{"formula": "a-(ZrO2)0.72(SnO2)0.28", "xc": "ML-r²SCAN", "remark": "a learned potential made the glass", "static dielectric constant ε_0": 20}
{"formula": "Pm-3m AuZn(100) on Pnma LaFeO3(110)", "xc": "ML-r2SCAN+rVV10 with HSE06 band edges", "remark": "this method failed a lab check", "electron Schottky barrier [eV]": 1.1}